Throughout this document, values are a machine-learned model's estimates of what the named functional would produce, not calculations or measurements. Some random noise has been added.

At the ML-predicted hybrid DFT (HSE06) level, the Eb (positive if bound) for neutral pair from neutral constituents for Sb on F's site next to Sb on F's site in CaF2 (Fm-3m) is 2.16 eV.
Density functional theory with ML-predicted DFT (r2SCAN) puts the dopant segregation energy (best interface site relative to the semiconductor interior, negative if the interface is preferred) for Mo on Si(110) with the F_i defect at the interface (remark: an idealized interface) at about -1.33 eV.
Property: association energy for neutral pair from neutral constituents (energy cost of separating the pair); system: Cl in an interstitial position adjacent to H in an interstitial position (Clᵢ–Hᵢ) in Ge; ML-predicted hybrid DFT (HSE06) value: 1.1 eV.
Method: ML-predicted DFT (r2SCAN); property: segregation energy (energy change on moving the dopant from inside the semiconductor to its most stable interface site); structure: a single Cl interstitial at the boundary between Si(110) and a film of WGe<sub>2</sub> (remark: an idealized interface); value: about -3.9 eV.
The predicted binding energy E_b (isolated defects minus complex) for neutral pair from neutral constituents for interstitial H paired with substitutional Cd in diamond cubic silicon, using ML-predicted hybrid DFT (HSE06), is 1.9 eV.
Evaluating the relaxed separation work (lower of the values for leaving the impurity on the film or on the substrate) for NiAl(110) bonded to molybdenum disilicide-structured WSi<sub>2</sub>(001) with 3.6 atoms/nm² of Zr in between (remark: not checked against measurements) with ML-predicted DFT (r2SCAN) gives 2.0 J m-2.
